Estimated by a model fitted to DFT

a cubic FeRh(110)/hexagonal NiAs(10-10) junction was studied in ML-predicted r2SCAN+rVV10, where its work of separation equals 2.67 J/m².